Surrogate-model predictions

compound, space group, system, theory, remark, trap level E_t − E_v (+3/+2) [eV]
monoclinic HfO2, #14, complex of a C-for-Hf substitution and Li at an interstitial site, surrogate hybrid DFT (HSE06), shallow levels aren't counted, 0.17